BeCdSn2P4 [I-4, no. 82], (100) facet / ML-r²SCAN+rVV10 / ionization energy 5.3 eV
uranium(VI) oxide (UO3) [Pm-3m, no. 221], (221) facet / ML-r2SCAN meta-GGA / ionization energy 6.9 eV
amorphous Si78Al14Ta8 oxide / ML-r2SCAN meta-GGA (remark: a learned potential made the glass) / per-atom formation energy -2.9 eV per atom
Ga2TiO4 [P2/m, no. 10] / ML-r2SCAN meta-GGA / ε∞ 5.0
ThO3 [P21/m, no. 11], (10-2) facet / ML-vdW-DF-cx / E_surf 0.6 J/m^2
NiH2S2 [C2/m, no. 12] / ML-r²SCAN+rVV10 / estimated band gap 0.4 eV
NiPtSe4 [P-31m, no. 162] / ML-r²SCAN+rVV10 / compression modulus 52 GPa
single-layer MoSSe (Se side down) in contact with CoSi2(110) / ML-r²SCAN+rVV10 / rigid work of separation 0.6 J/m^2
single-layer MoSSe (Se side down) in contact with Sn(100) / ML-r²SCAN+rVV10 with HSE06 band edges (remark: this method failed a lab check) / Ec − EF at the interface 0.8 eV
zircon-type holmium phosphate, (100) facet, from the bulk band edges / ML-r2SCAN meta-GGA (remark: 4f levels left out) / ionization energy 8.2 eV
Ti5Ge3 on AlN(10-10) / ML-r²SCAN with HSE06 band edges (remark: this method failed a lab check) / Ec − EF at the interface 2.4 eV
KCa2Nb4 [I4/mmm], (001) surface / ML-DFT (PBEsol) / electron work function 2.4 eV
bilayer MgYSe3 / ML-r²SCAN+rVV10 (remark: this method failed a lab check) / work of separation W_sep 0.33 J/m^2
MoO3·H2O [P1, no. 1], (11-1) facet / ML-r2SCAN meta-GGA / E_surf 0.3 J/m^2
barium phosphide (Ba3P2) [I-42d, no. 122] / ML-r²SCAN and r²SCAN+rVV10 / low-frequency dielectric constant 24
NbPd2Se2 (2L) / ML-r²SCAN+rVV10 (remark: this method failed a lab check) / work of separation W_sep 0.40 J/m^2
Cs2Rb3UO6 [C2/m, no. 12] / ML-r2SCAN meta-GGA / estimated band gap 2.0 eV
interface between a-Si2Y2O7 and GaN / ML-r²SCAN with hybrid band edges (remark: a learned potential made the glass; this method failed a lab check) / conduction-band offset ΔEc (insulator relative to the semiconductor) 2.8 eV
MnScTlF6 [P312, no. 149] / ML-r²SCAN+U / formation energy from the elements -3.3 eV per atom
C2Tc [I4/mmm, no. 139], (110) facet / ML-r²SCAN+rVV10 / electron work function 4.5 eV
scandium disilicate (Sc2Si2O7) [Fd-3m, no. 227], Sc–Si exchange defect, charge: 0 / ML-r2SCAN meta-GGA / antisite pair formation energy (nearby sites) 4.1 eV
Ge3In [P63/mmc, no. 194], (10-16) facet / ML-r²SCAN+rVV10 / E_surf 0.7 J/m^2
β-Al0.25In0.25Ga1.5O3/β-Al1.5In0.5O3 interface on β-Al1.25Ga0.75O3(001) / an ML model of a dielectric-dependent hybrid with spin–orbit coupling (remark: this method failed a lab check) / valence band offset of the first layer with respect to the second layer 0.2 eV
LaAgGeTe3 [P21/m, no. 11], (001) facet / ML-r²SCAN+rVV10 / ionization energy 5.1 eV
benitoite-type BaSi4O9, Fe atom occupying a Si lattice site, growth conditions giving the lowest defect formation energy / ML-r²SCAN with HSE06 band edges (remark: further charges may be stable) / defect formation energy with EF halfway between the VBM and CBM 0.6 eV
Al0.6875Ga0.3125P/AlP interface on Al0.5625Ga0.4375As(001) / ML-HSE06 with spin–orbit coupling (remark: this method failed a lab check) / valence band offset of the first layer with respect to the second layer 0.2 eV
WSi2 on O-terminated diamond(001) / ML-r2SCAN meta-GGA / interface energy E_int -1.2 J/m^2
Cs2HgSe [Fm-3m] / ML-r²SCAN+rVV10 / me* 0.5 mₑ
SnS2O6F2 [P-3, no. 147], at 300 kelvin / ML-r²SCAN+rVV10 / kL (no isotope scattering) 0.8 W/m-K
Mg3RhGa3 [C2/m, no. 12] / ML-r²SCAN, from the Fermi surface / direction-averaged plasma frequency 4.8 eV
Cs3U2SbO6F6 [P2/c] / ML-r2SCAN meta-GGA / ε∞ 2.9
a-SiO2/a-HfO2 heterostructure with a ternary oxide interlayer of 75 cation% Sc and 25 cation% Bi / ML-r2SCAN meta-GGA (remark: a learned potential made the glass; this method failed a lab check; the HfO2 is largely crystalline) / Vt shift -0.31 V